Compound & Symmetry & Method & Electron effective mass [mₑ] \\
\hline
orthorhombic BiCaNa3O5 & Ima2, orthorhombic & ML-r²SCAN+rVV10 & 0.53 \\